Note: every value here is a machine-learned estimate of the named method's result; none was calculated or measured. Some random noise has been added.

Checked the ML-estimated HSE06 pairing energy (isolated neutral defects minus neutral pair, positive if bound) for a complex of one Ta atom in an interstitial position and the Te-on-As substitution at nearest-neighbour separation in zinc-blende AlAs and got -0.11 eV.
This section concerns Mg(0001) on anti-rutile-type Ti2N(111) with 11.7 atoms/nm² of H where the two meet (remark: not checked against measurements), whose work of separation (relaxed separated slabs minus the joined interface, per unit area, with the impurity on its preferred side) in ML-estimated r2SCAN is 1.1 J/m2.
ML-estimated HSE06 predicts the defect-pair binding energy for H on the Ge sublattice as a nearest neighbour of substitutional Se on the Ge site in SiGe (F-43m) (remark: all defects neutral) to be about 2.39 eV.
We report the ML-estimated r2SCAN+rVV10 film-substrate work of separation (including relaxation, with the impurity remaining on the surface where it is more stable) for the interface between Fe(110) and MoB(112) (α-MoB structure) containing C impurities at 7.8e14 cm⁻² (remark: this method has passed no lab check, and failed one on pairs that react) as 3.5 J/m2.
With ML-estimated r2SCAN, the segregation energy (minimum dopant energy over interface sites minus its energy within the semiconductor) for interstitial O at the interface of Li on Ge(001) (remark: an idealized interface) is -3.2 eV.
Property: binding energy (drop in energy from two distant neutral defects to one neutral pair); system: the 1NN complex of substitutional N on the O site with the H-on-O substitution in SnO2 (P42/mnm); ML-estimated HSE06 value: about 0.34 eV.
At the ML-estimated HSE06 level, the defect binding energy (pair and separate parts all uncharged, positive means bound) for the Al interstitial paired with Ba on the B sublattice at nearest-neighbour distance in cubic BN is about 4.5 eV.
Within ML-estimated HSE06, the pair binding energy (energy of the isolated neutral defects minus that of the neutral pair) for Y at a site normally held by Si adjacent to the Mn_Ge substitutional defect in SiGe, ordered as zinc blende (the real alloy is random) comes to 2.0 eV.
ML-estimated r2SCAN+rVV10 predicts the relaxed separation work (lower of the values for leaving the impurity on the film or on the substrate) for Sc(0001) deposited over F at 7.7 atoms per nm² on spinel-type MgAl2O4(001) (remark: this method failed a lab check: a work of adhesion's change between two substrates) to be 0.55 J/m2.
